glassy Hf61Ni12N9H18 (at.%, 2.152 g/cc) by ML-r2SCAN+rVV10 (remark: a learned potential made the glass) → formation energy -0.5 eV/atom